Q: What does ML-r²SCAN+rVV10 give for AsBa<sub>4</sub>Bi<sub>2</sub> [I-42d]?
A: The imaginary part of the dielectric constant due to interband transitions at 1.5 eV is 2.2.

Task: estimate the ML-r²SCAN+rVV10 with HSE06 band edges result for P-62m Pd2Si(11-21) on F-43m GaAs(111)B (remark: this method failed a lab check).
Answer: Schottky barrier height for holes 0.4 eV

Task: estimate the ML-DFT (r2SCAN) result for Al<sub>2</sub>Au<sub>15</sub>Sr<sub>2</sub> [R-3m].
Answer: CIELAB lightness L* 84

Task: estimate the ML-DFT (r2SCAN) result for Cu<sub>2</sub>Ge<sub>2</sub>In<sub>2</sub>K<sub>2</sub>O<sub>11</sub> [P2<sub>1</sub>].
Answer: E<sub>coh</sub> per atom 4.4 eV atom⁻¹

Q: What does ML-DFT (r2SCAN) give for Ac<sub>2</sub>O<sub>17</sub>Ti<sub>2</sub>Zr<sub>5</sub> [Pnma] (T/K = 300)?
A: The lattice thermal conductivity of a polycrystal with 100 nm grains is 2.0 W/m-K.

Q: What does ML-r²SCAN+rVV10 give for hafnium(0001) (P6<sub>3</sub>/mmc) on a barium titanate (100) (P4mm) substrate, fit 2?
A: The interface dipole Δ is 0.3 eV.

Task: estimate the ML-DFT (r2SCAN) result for BiGa<sub>2</sub>InS<sub>6</sub> [P2<sub>1</sub>/c] (T/K = 300).
Answer: median relaxation time of heat-carrying phonons 17 ps

Task: estimate the ML-DFT (r2SCAN) result for CoIrMn<sub>2</sub>Ni<sub>12</sub> [P4/mmm].
Answer: magnetization M 1.21 μB per atom